Properties predicted by machine learning (not calculations)

Calculations on a neutral V_Se center in AlKSe2 (I4/mcm) (Se-rich conditions) with ML-r²SCAN yield a ΔEf of 3.79 eV.
Calculations on an In_Cd center in CdS (F-43m) with ML-r²SCAN with HSE06 band edges (remark: further charges may be stable) yield a (1+/0) level relative to the valence band maximum of 2.08 eV.
With ML-HSE, we obtain for amorphous Si0.88Hf0.12O1.714N0.19 (remark: a learned potential made the glass) a predicted gap with tail states of 4.84 eV.
With ML-r²SCAN and HSE06, we obtain for HfK2F7 (C2/c) a clamped-ion dielectric permittivity ε(∞) of 2.30.